Estimates, from a fitted model

# ML-estimated band gap [eV]; ML-estimated high-frequency dielectric constant; ML-estimated modulus of rigidity [GPa]; ML-estimated total thermal conductivity [W/(cm K)]; ML-estimated volume per atom [Å^3]
InAg1.6975Li0.0525Sb5.75Se11 0.93 14.5 14.6 0.0055 26.3
Ta3TeI7 0.73 7.6 13.3 0.0108 32.5
Li4SO5 7.55 2.32 30.7 0.0267 10.14
SiAg2HgTe4 0.90 10.3 13.2 0.00498 30.2
Cu4P3Ge3N3O13 2.98 3.25 33.7 0.0233 12.62
Ba2NdInO2Te3 1.80 6.2 21.2 0.0092 28.6
BiP2BrO4 3.18 3.93 18.6 0.0156 17.88
Ba2TaAsO6 [Cmc21] 3.55 4.22 44.4 0.0127 15.46
Gd2Zr2S2O5 3.21 5.3 67 0.0279 16.06
BrHfN2 2.34 5.6 31.8 0.068 17.58
Cd2.82Cu0.18MgO12Se4 3.91 3.36 24.1 0.0192 14.41
Mg0.3Zn0.7PtB2O6 2.81 4.30 76 0.066 9.47
Tm(CuSe)3 0.90 9.4 28.3 0.0104 19.49
CdSe0.39S0.61 2.05 5.6 17.3 0.058 26.2
AsLuOZn 1.79 9.3 42.3 0.0283 16.74
SrNaPO3 6.07 2.78 32.3 0.0161 14.21